## NbTl2KO4 in #31
ML-r2SCAN+rVV10 results
CBM effective mass: 0.73 m0

## LiBF4 in #63
ML-r2SCAN meta-GGA results
CBM effective mass: 0.72 m0